Estimated by a model fitted to DFT

crystal; symmetry; system; theory; result
gallium mononitride (GaN); No. 186; palladium interstitial migration, wurtzite, singly positive; surrogate r2SCAN; migration barrier 0.66 eV
m-hafnium(IV) oxide; -; lithium interstitial defect next to substitutional potassium on the hafnium site; ML-predicted HSE06; binding energy (positive if they attract) (Fermi level at the conduction band's bottom) 0.53 eV